intermetallic Sr₂Au₃Lu₆ in R-3m
functional: ML-r²SCAN
vl: 2.81 km/s

barium strontium tin oxide BaSrSnO₄ in Cmcm
functional: ML-r²SCAN
vl: 5.69 km/s

strontium nickel aluminum silicide SrNiAlSi₂ in P4/nmm
functional: ML-r²SCAN
vl: 6.36 km/s

MgCdTeS in R3m
functional: ML-r²SCAN
vl: 3.99 km/s

LaPd₂SiAs in I4mm
functional: ML-r²SCAN
vl: 4.91 km/s

calcium iodide CaI₃ in P2₁
functional: ML-r²SCAN
vl: 2.25 km/s

V₃S₂Se₂ in C2/m
functional: ML-r²SCAN
vl: 5.51 km/s

intermetallic Sc₆RuAl in I4/mmm
functional: ML-r²SCAN
vl: 5.70 km/s

Be9Te28Pt5 in P1
functional: ML-r²SCAN+rVV10
vl: 3.01 km/s

Nb₄TlTe₂S₆ in P4mm
functional: ML-r²SCAN
vl: 3.72 km/s

lanthanum palladium gold silicide La₂Pd₃AuSi₄ in P-4m2
functional: ML-r²SCAN
vl: 5.04 km/s

Mg2MnO4 in P21/m
functional: ML-r²SCAN+U
vl: 8.04 km/s

intermetallic CaY₂Rh₂ in P4/mbm
functional: ML-r²SCAN
vl: 4.19 km/s

intermetallic YCdIn₅ in P4/mmm
functional: ML-r²SCAN
vl: 3.14 km/s

intermetallic InCu₄Zn in F-43m
functional: ML-r²SCAN
vl: 4.43 km/s

LiClO₄ in I4₁/a
functional: ML-r²SCAN
vl: 4.60 km/s

silver cadmium zinc telluride AgCdZnTe₃ in C2/m
functional: ML-r²SCAN+rVV10
vl: 2.99 km/s

Sr₄TeSeO₆ in Cc
functional: ML-r²SCAN
vl: 5.04 km/s

Sc6Si2BiSe3 in C2/m
functional: ML-r²SCAN
vl: 5.39 km/s

magnesium chromium oxide Mg₃Cr₂O₆ in I4/mmm
functional: ML-r²SCAN+U
vl: 8.57 km/s

intermetallic Ba₈IrPt₂ in C2/m
functional: ML-r²SCAN
vl: 2.07 km/s

Rh₆(BO₃)₅F₃ in P-1
functional: ML-r²SCAN
vl: 6.64 km/s

Nb₃AlVZnCo in C2/m
functional: ML-r²SCAN
vl: 6.01 km/s

titanium tantalum silicide TiTaSi₂ in P2₁/m
functional: ML-r²SCAN
vl: 6.39 km/s

intermetallic NiAuZn₂ in Fm-3m
functional: ML-r²SCAN
vl: 3.95 km/s

cobalt lutetium oxide CoLu₇O₁₂ in I2₁2₁2₁
functional: ML-r²SCAN
vl: 5.35 km/s

BeCuSi2Sn2 in Pmc21
functional: ML-r²SCAN
vl: 4.63 km/s

intermetallic LaMgNi₂Ga₂ in P-3m1
functional: ML-r²SCAN
vl: 4.65 km/s

Ca₂NbS₃N in Cmc2₁
functional: ML-r²SCAN
vl: 5.31 km/s

intermetallic Hf₆MnSc₂ in P-62m
functional: ML-r²SCAN
vl: 3.95 km/s

Ca2Zn2Ga2GeO9 in C2/c
functional: ML-r²SCAN
vl: 5.95 km/s

intermetallic Ti₃ZnBi₂ in P4/mmm
functional: ML-r²SCAN
vl: 3.87 km/s